ML estimates for materials that may not exist (not calculations).

With ML-r2SCAN meta-GGA, we obtain for Zn solute in Ni at 750 K a free energy of segregation to grain boundaries of -0.17 eV.
Calculations on a dilute Rh solute in Ir (Fm-3m) with ML-r2SCAN meta-GGA yield a heat of solution from its element of -0.09 eV.
With ML-r2SCAN meta-GGA, we obtain for rhombohedral ZnCuIr<sub>2</sub>SrLa (#160) an estimated band gap of 0.00 eV.
With an ML model of a dielectric-dependent hybrid + SOC, we obtain for the SrZr<sub>0.25</sub>Hf<sub>0.75</sub>O<sub>3</sub>/LaGa<sub>0.25</sub>Sc<sub>0.75</sub>O<sub>3</sub> heterojunction on a (001) LaGa<sub>0.25</sub>Sc<sub>0.75</sub>O<sub>3</sub> substrate (remark: this method failed a lab check) a hole barrier from the first layer into the second of -0.52 eV.
Calculations on K6Ti2O7 (P21/c) with ML-r2SCAN meta-GGA yield a hole mass of 18.8 m_e.
Calculations on the (001) surface of tetragonal HgMg<sub>2</sub>GeS<sub>4</sub> (#121) with an ML model of the study of adsorption in HSE06+D4 (starting from r2SCAN's structures) yield an adsorption energy of CO by HSE06+D4 of -0.37 eV.
Calculations on the (010) surface of orthorhombic Al<sub>2</sub>Co<sub>3</sub>Ge<sub>2</sub> (#71) with ML-r2SCAN meta-GGA yield a surface energy of 1.51 J/m².
With ML-r2SCAN meta-GGA, we obtain for Al<sub>15.4</sub>Si<sub>14.7</sub>Zr<sub>5.7</sub>O<sub>64.1</sub> glass (remark: a learned potential made the glass) a static dielectric constant of 7.6.
With ML-r2SCAN+rVV10, we obtain for FeAs<sub>2</sub> (010)/Sr<sub>2</sub>Sn (100) (remark: this method failed a lab check) a work of separation of 1.30 J/m².
With ML-r2SCAN+rVV10, we obtain for KYCdCl6 (P-31c) a hole mass of 10.2 m_e.
With ML-HSE06+D3, we obtain for KTaSc2O6 (P2/m) an estimated band gap of 5.41 eV.
With ML-r2SCAN meta-GGA, we obtain for Sc<sub>2</sub>ZnO<sub>4</sub> spinel a shear modulus of 77 GPa.
Calculations on Li6SbAs (P-6m2) with ML-r2SCAN+rVV10 yield an electron effective mass of 0.33 electron masses.
Calculations on orthorhombic MoWSc<sub>2</sub>B<sub>8</sub> (#26) with ML-HSE06 hybrid DFT yield an estimated band gap of 0.07 eV.
With ML-HSE06 on a learned potential's paths, we obtain for Al hopping between interstitial positions in tetragonal Al<sub>2</sub>SbP (#115) (ion charge: 3, path: the easiest) a migration barrier of 0.71 eV.
With ML-r2SCAN meta-GGA, we obtain for monoclinic Al<sub>7</sub>ScCs<sub>8</sub>Po<sub>16</sub> (#15) an estimated band gap of 1.77 eV.